Predictions of a model fitted to DFT for known or invented materials (not calculations):

ML-r²SCAN predicts that Rh4GaGe3 in R3 has an absorptive part of the interband relative permittivity at 1 eV of 16.8.
ML-r²SCAN gives ScAuGa5 in P4/mmm an absorptive part of the interband relative permittivity at 1 eV of 41.0.
ML-r²SCAN gives CaRh2Ge2 in P4/nmm an absorptive part of the interband relative permittivity at 1 eV of 45.9.
ML-r²SCAN gives La3ZrSc6Al2 in R3m an absorptive part of the interband relative permittivity at 1 eV of 46.2.
ML-r²SCAN gives Ta2Nb2Pd in I4/mmm an absorptive part of the interband relative permittivity at 1 eV of 53.6.
ML-r²SCAN predicts that Ta11NbN12 in R32 has an absorptive part of the interband relative permittivity at 1 eV of 25.4.
ML-r²SCAN predicts that Sc3Cu2Si3 in Cmcm has an absorptive part of the interband relative permittivity at 1 eV of 28.9.
ML-r²SCAN predicts that Hf7Zr7Al16Fe3 in Imm2 has an absorptive part of the interband relative permittivity at 1 eV of 37.8.
ML-r²SCAN predicts that La4Cd2O in Cm has an absorptive part of the interband relative permittivity at 1 eV of 38.4.
ML-r²SCAN gives Ta6NbW2 in C2/m an absorptive part of the interband relative permittivity at 1 eV of 23.6.
ML-r²SCAN gives Cr2GaCo3 in R3m an absorptive part of the interband relative permittivity at 1 eV of 32.7.
ML-r²SCAN predicts that Eu10In5Sn4Pd6 in P-4m2 has an absorptive part of the interband relative permittivity at 1 eV of 27.1.